Crystal  Space group  System  Theory  Remark  Result
Hf1 Mn1 Na2 S4  P2/m  substitutional Y impurity at the Na site, at the chemical potential limit most favorable to the defect  ML-r2SCAN+rVV10 with HSE06 band edges  further charges may be stable  formation energy with the Fermi level at midgap -0.63 eV
O4 Ta1 Y1  P2/c  substitutional W impurity at the Ta site, at the chemical potential limit most favorable to the defect  ML-r2SCAN with HSE06 band edges  further charges may be stable  formation energy with the Fermi level at midgap -0.44 eV
Fe1 Sb1 Ta1  F4̄3m  substitutional C impurity at the Sb site, at the chemical potential limit most favorable to the defect  ML-r2SCAN with HSE06 band edges  further charges may be stable  formation energy with the Fermi level at midgap 6.19 eV
SiO2  C2/c  Se on O's site, in the growth that favours it most  ML-r2SCAN with HSE06 band edges  further charges may be stable  formation energy with the Fermi level at midgap 1.54 eV
Hf2 N2 O1  I4/mmm  substitutional Ce impurity at the Hf site, at the chemical potential limit most favorable to the defect  ML-r2SCAN with HSE06 band edges  further charges may be stable  formation energy with the Fermi level at midgap 1.68 eV
Bi2 Ge1 O5  Cmc2₁  substitutional S impurity at the O site, at the chemical potential limit most favorable to the defect  ML-r2SCAN with HSE06 band edges  further charges may be stable  formation energy with the Fermi level at midgap 2.11 eV
Fe1 Na1 Nb1 S3  P2₁/m  antisite Na on the Nb sublattice, at the chemical potential limit most favorable to the defect  ML-r2SCAN with HSE06 band edges  further charges may be stable  formation energy with the Fermi level at midgap 1.81 eV
Ba1 Hf1 S3  R3̄c  substitutional N impurity at the S site, at the chemical potential limit most favorable to the defect  ML-r2SCAN with HSE06 band edges  further charges may be stable  formation energy with the Fermi level at midgap 1.87 eV
Ca5 O6 Sr1  C2/m  H at an interstitial site, at the chemical potential limit most favorable to the defect  ML-r2SCAN with HSE06 band edges  further charges may be stable  formation energy with the Fermi level at midgap 1.46 eV
Be1 Hg1 Se2  Pna2₁  Hg vacancy, at the chemical potential limit most favorable to the defect  ML-r2SCAN+rVV10 with HSE06 band edges  further charges may be stable  formation energy with the Fermi level at midgap 0.88 eV
NaLa2TaO6  I4/mmm  Na on La's site, in the growth that favours it most  ML-r2SCAN with HSE06 band edges  further charges may be stable  formation energy with the Fermi level at midgap 0.18 eV
Ba1 F10 Zr2  C2/c  Cu at an interstitial site, at the chemical potential limit most favorable to the defect  ML-r2SCAN with HSE06 band edges  further charges may be stable  formation energy with the Fermi level at midgap 0.64 eV
As1 S2  P2₁  substitutional O impurity at the As site  an ML model of the study of a defect (r2SCAN+rVV10, against HSE06's band edges)  further charges may be stable  defect formation energy (DFE) with E_F at the center of the band gap, under defect-favoring growth conditions 1.59 eV
triclinic Mg₂B₂O₅  -  H at an interstitial site, at the chemical potential limit most favorable to the defect  ML-r2SCAN with HSE06 band edges  further charges may be stable  formation energy with the Fermi level at midgap 1.71 eV
cuprite (Cu₂O)  -  substitutional Eu impurity at the Cu site, at the chemical potential limit most favorable to the defect  ML-r2SCAN with HSE06 band edges  further charges may be stable  formation energy with the Fermi level at midgap 2.54 eV
Al1 S6 Sc2 Y1  R3  substitutional N impurity at the S site, at the chemical potential limit most favorable to the defect  ML-r2SCAN+rVV10 with HSE06 band edges  further charges may be stable  formation energy with the Fermi level at midgap 1.66 eV
Br6 Na3 Sc1  P3̄1c  Se at an interstitial site  an ML model of the study of a defect (r2SCAN+rVV10, against HSE06's band edges)  further charges may be stable  defect formation energy (DFE) with E_F at the center of the band gap, under defect-favoring growth conditions 1.81 eV
CaTiSiO5  C2/c  interstitial F, in the growth that favours it most  ML-r2SCAN with HSE06 band edges  further charges may be stable  formation energy with the Fermi level at midgap 2.13 eV
Ge1 O4 Sr2  Fddd  substitutional N impurity at the O site, at the chemical potential limit most favorable to the defect  ML-r2SCAN with HSE06 band edges  further charges may be stable  formation energy with the Fermi level at midgap 2.70 eV
AgAl5Se8  P-42m  Se vacancy, in the growth that favours it most  ML-r2SCAN+rVV10 with HSE06 band edges  further charges may be stable  formation energy with the Fermi level at midgap 1.64 eV
C1 Mg1 N2  R3̄m  substitutional Li impurity at the Mg site, at the chemical potential limit most favorable to the defect  ML-r2SCAN with HSE06 band edges  further charges may be stable  formation energy with the Fermi level at midgap 0.84 eV
Cs1 Se2 Y1  P3̄m1  Cs interstitial, at the chemical potential limit most favorable to the defect  ML-r2SCAN with HSE06 band edges  further charges may be stable  formation energy with the Fermi level at midgap 1.99 eV
Mg1 P2 Si1  I4̄2d  substitutional Li impurity at the Mg site, at the chemical potential limit most favorable to the defect  ML-r2SCAN with HSE06 band edges  further charges may be stable  formation energy with the Fermi level at midgap 0.71 eV
Fe4 Ge1 O8  C2/m  antisite Fe on the Ge sublattice, at the chemical potential limit most favorable to the defect  ML-r2SCAN with HSE06 band edges  further charges may be stable  formation energy with the Fermi level at midgap 0.69 eV
Mo2 O3 Se1  P3m1  Se vacancy, at the chemical potential limit most favorable to the defect  ML-r2SCAN+rVV10 with HSE06 band edges  further charges may be stable  formation energy with the Fermi level at midgap 1.41 eV
ZnAl2S4  I-4  Li on Zn's site, in the growth that favours it most  ML-r2SCAN with HSE06 band edges  further charges may be stable  formation energy with the Fermi level at midgap 0.02 eV
Bi1 O4 Sb1  Pnna  substitutional Sn impurity at the Bi site  an ML model of the study of a defect (r2SCAN, against HSE06's band edges)  further charges may be stable  defect formation energy (DFE) with E_F at the center of the band gap, under defect-favoring growth conditions 1.57 eV
Bi2 Mo1 O6  Aea2  Na at an interstitial site  an ML model of the study of a defect (r2SCAN, against HSE06's band edges, with one trapped carrier's self-interaction removed)  further charges may be stable  defect formation energy (DFE) with E_F at the center of the band gap, under defect-favoring growth conditions 0.83 eV
Lu2 O4 Sn1  Immm  O vacancy, at the chemical potential limit most favorable to the defect  ML-r2SCAN with HSE06 band edges  further charges may be stable  formation energy with the Fermi level at midgap 2.35 eV
Cu1 O2 Rh1  R3̄m  substitutional Mg impurity at the Cu site, at the chemical potential limit most favorable to the defect  ML-r2SCAN with HSE06 band edges  further charges may be stable  formation energy with the Fermi level at midgap 2.39 eV
Ni1 Si64  R3̄m  substitutional Ti impurity at the Si site  an ML model of the study of a defect (r2SCAN, against HSE06's band edges)  further charges may be stable  defect formation energy (DFE) with E_F at the center of the band gap, under defect-favoring growth conditions 2.78 eV